Surrogate-model predictions

With ML-predicted r2SCAN+rVV10, we obtain for the chromium aluminum carbide (0001)/RbDyO2(10-14) interface (remark: this method failed a lab check: work of separation) a work of separation W_sep of 1.62 J/m². Calculations on the Sc3InN(110)/barium selenide (100) interface with ML-predicted r2SCAN+rVV10 (remark: this method failed a lab check: work of separation) yield a work of separation W_sep of 0.93 J/m².